Machine-learning estimates, not calculations

crystal  method  remark  result
I222 Ag2BaSnS4(010) on F-43m AlAs(111)B  ML-r2SCAN+rVV10  -  interface separation energy 0.99 J/m^2
interface between Sr(111) and Zr-terminated Zr2SnC(0001)  ML-r2SCAN+rVV10  this method has passed no lab check, and failed one on pairs that react  work of interfacial separation per unit area 1.64 J/m^2